# A fitted model's guesses

With ML-HSE06 + SOC, we obtain for the junction between InGaN (In fraction 0.3125) and AlGaN (Al fraction 0.25) grown on GaN(0001) a predicted second layer's gap of 3.7 eV.

Calculations on the junction between AlGaN (Al fraction 0.0625) and In₀.₁₈₇₅Al₀.₃₇₅Ga₀.₄₃₇₅N grown on AlN(0001) with ML-HSE06 + SOC yield a predicted second layer's gap of 3.1 eV.

With ML-HSE06 + SOC, we obtain for the junction between Hg₀.₂₅Mg₀.₇₅S₀.₃₇₅Se₀.₃₁₂₅Te₀.₃₁₂₅ and In₀.₅Al₀.₁₈₇₅Ga₀.₃₁₂₅As₀.₅Sb₀.₅ grown on GaSb(001) a predicted second layer's gap of 0.57 eV.

With ML-HSE06 + SOC, we obtain for the junction between Ge and SiGe (Ge fraction 0.15625) grown on Si(001) a predicted second layer's gap of 1.0 eV.

Calculations on the junction between MgSSe (Se fraction 0.625) and In₀.₄₃₇₅Al₀.₁₈₇₅Ga₀.₃₇₅As₀.₃₇₅P₀.₆₂₅ grown on InAs(001) with ML-HSE06 + SOC yield a predicted second layer's gap of 0.8 eV.

Calculations on In0.1875Ga0.8125As0.25Sb0.75/In0.625Al0.3125Ga0.0625As0.8125Sb0.1875 on InAs(001) with ML-HSE06 + SOC yield a predicted second layer's gap of 0.6 eV.

Calculations on the junction between In₀.₁₈₇₅Al₀.₈₁₂₅As₀.₀₆₂₅Sb₀.₉₃₇₅ and In₀.₃₇₅Al₀.₃₇₅Ga₀.₂₅As₀.₅Sb₀.₅ grown on In₀.₆₂₅Al₀.₃₇₅As(001) with ML-HSE06 + SOC yield a predicted second layer's gap of 1.0 eV.

With ML-HSE06 + SOC, we obtain for the junction between Al₀.₃₇₅In₀.₆₂₅As₀.₆₂₅P₀.₃₇₅ and AlAsP (P fraction 0.6875) grown on GaAs(110) a predicted second layer's gap of 2.0 eV.

Calculations on the junction between GaPSb (Sb fraction 0.8125) and InAs grown on In₀.₂₅Al₀.₇₅P(001) with ML-HSE06 + SOC yield a predicted second layer's gap of 0.36 eV.

With ML-HSE06 + SOC, we obtain for the junction between HgMgTe (Hg fraction 0.125) and CdSe grown on Cd₀.₀₆₂₅Mg₀.₉₃₇₅Te(001) a predicted second layer's gap of 1.0 eV.

With ML-HSE06 + SOC, we obtain for the junction between Cd₀.₄₃₇₅Mg₀.₅₆₂₅S₀.₅Se₀.₅ and Ge grown on In₀.₁₂₅Ga₀.₈₇₅As(001) a predicted second layer's gap of 0.64 eV.

Calculations on the junction between InAlAs (In fraction 0.8125) and GaSb grown on InP(001) with ML-HSE06 + SOC yield a predicted second layer's gap of 0.7 eV.

Calculations on the junction between GaAsSb (Sb fraction 0.5) and InGaP (In fraction 0.625) grown on InAs(001) with ML-HSE06 + SOC yield a predicted second layer's gap of 0.7 eV.

Calculations on the junction between ZnCdSe (Zn fraction 0.125) and GaAsSb (Sb fraction 0.3125) grown on InP(001) with ML-HSE06 + SOC yield a predicted second layer's gap of 0.62 eV.

Calculations on the junction between AlAsSb (Sb fraction 0.625) and GaAsSb (Sb fraction 0.75) grown on InP(001) with ML-HSE06 + SOC yield a predicted second layer's gap of 0.63 eV.

Calculations on Ge/MgSe on AlAs0.75P0.25(001) with ML-HSE06 + SOC yield a predicted second layer's gap of 3.2 eV.